At the ML-r2SCAN+U level, V<sub>4</sub>Mg<sub>2</sub>O<sub>9</sub> (P-1) shows a bulk modulus B<sub>0</sub> of 179 GPa. According to ML-r2SCAN+U, Mn<sub>5</sub>NbMg<sub>10</sub>O<sub>16</sub> (Cm) has a bulk modulus B<sub>0</sub> of 162 GPa. According to ML-r2SCAN, Ga<sub>17</sub>W<sub>2</sub>N<sub>3</sub> (Ama2) has a bulk modulus B<sub>0</sub> of 95 GPa. According to ML-r2SCAN, ZnV<sub>4</sub>C<sub>2</sub>S (P-6m2) has a bulk modulus B<sub>0</sub> of 187 GPa.